Crystal; Functional; Remark; Result
junction between sodium tantalate and SrZr0.5Hf0.5O3, strained to SrTiO3 (001); an ML model of a dielectric-dependent hybrid with spin–orbit coupling; this method failed a lab check; valence band offset of NaTaO3 with respect to SrZr0.5Hf0.5O3 0.1 eV
a-Al0.77Si0.19Sc0.04Ox; ML-r2SCAN meta-GGA; a learned potential made the glass; energy of formation per atom -3.1 eV/atom